Machine-learning estimates, not calculations

| Compound | Functional | Remark | Interface separation energy [J/m²] |
|---|---|---|---|
| Fm-3m Ca(110)/I-42d ZnSiAs2(101) interface | estimated r²SCAN+rVV10 | this method failed a lab check: work of separation | 1.9 |
| Fd-3m LaRh2(111) on P63/mmc Cd(0001) | estimated r²SCAN+rVV10 | - | 2.2 |
| Fm-3m Al(111)/Pm-3m TiRe(111) interface | estimated r²SCAN+rVV10 | - | 4.5 |
| Pm-3m MgPd(100)/Fm-3m ZrN(100) interface | estimated r²SCAN+rVV10 | - | 3.1 |
| P6/mmm YbSi2(11-20)/P6_3/mmc Ti2InN(0001) interface | estimated r²SCAN+rVV10 | - | 3.2 |
| Pm-3m RuAl(100) on I4/mmm Pt2Si(100) | estimated r²SCAN+rVV10 | - | 4.2 |
| P-6m2 ZrTe(10-11)/I4/mmm Y2BiO2(103) interface | estimated r²SCAN+rVV10 | - | 1.6 |
| Cmcm ZrSi(111)/P6_3/mmc Ti2AlC(0001) interface | estimated r²SCAN+rVV10 | - | 3.7 |